Estimated by a model fitted to DFT

According to estimated hybrid DFT (HSE06), the Na-Te pair (Na_{i}–Te_{Si}) in Si (silicon) (remark: shallow levels aren't counted) has a transition level ε(+/2+) measured from the VBM of 0.36 eV.
According to estimated hybrid DFT (HSE06), the Si-Zn pair (Si_{i}–Zn_{Si}) in 4H-silicon carbide has a binding energy for (Zn_{Si}–Si_{i})^•• from Zn_{Si}^× + Si_{i}^•• (energy released on pairing) of 2.5 eV.